melt-quenched amorphous GaGeAsTe (atomic ratio Ga:Ge:As:Te = 45:11:12:32) was studied in ML-HSE06 (remark: a learned potential made the glass), where its estimated gap without tail states equals 1.70 eV. Na2Pd(NO2)4 (Pna21) (at 300 K) was studied in ML-r²SCAN, where its lattice thermal conductivity without isotope scattering equals 1.03 W m-1 K-1. The As_O defect in AsO5Ta (C2, monoclinic) was studied in ML-r2SCAN with HSE06 band edges (remark: further charges may be stable), where its E(0/+1) - E_VBM equals 3.12 eV. single-layer α-In2Se3 (tetrahedral In down) in contact with Al(110) was studied in ML-r2SCAN+rVV10 with HSE06 band edges (remark: this method failed a lab check), where its n-type Schottky barrier height equals 0.15 eV. Within ML-r2SCAN, quasi-harmonic to first order, Ir3MgSc2 (Cmmm, orthorhombic) is found to have an α_V/3 at 300 K (r2SCAN) of 8.4 ×10⁻⁶ K⁻¹. Within ML-r²SCAN, the (101) surface of BaLaZnTe3 (Pnma) is found to have a H adsorption energy (r2SCAN) of -0.54 eV. the tetragonal BaWO4(101)/orthorhombic antiperovskite Sr3SiO(010) interface was studied in ML-r2SCAN+rVV10 with HSE06 band edges, where its valence band lineup (BaWO4 measured from Sr3SiO) equals -5.43 eV. CdGaLiMgO4 (P2/m, monoclinic) was studied in ML-r2SCAN and HSE06, where its ε(0) equals 14.0.